Estimates, from a fitted model

Columns: ML-estimated energy of formation [eV/atom]; ML-estimated thermal conductivity [W/(m K)]; ML-estimated θ_D [kelvin]; ML-estimated bulk modulus [GPa]; ML-estimated shear modulus G [GPa]
P<sub>5</sub>Ir<sub>2</sub>: -0.73 36 475 205 123
TeCo: -0.20 15 266 81 43.1
FeAl<sub>4</sub> (Im-3m): -0.24 12 528 113 68
Sr<sub>3</sub>Ga<sub>0.72</sub>Al<sub>0.28</sub>As<sub>3</sub>: -1.13 1.2 257 45.1 27.2
Co<sub>0.02</sub>Ni<sub>2.832</sub>Au<sub>0.22</sub>Sn<sub>0.928</sub>: -0.21 28 330 171 65
FS: -1.02 2.0 152 6.7 3.88
NaCaN: -0.53 4.7 469 66 37.0
Rb<sub>3</sub>Ti<sub>2</sub>Nb<sub>8</sub>S<sub>19</sub>: -1.36 1.4 266 46.8 29.1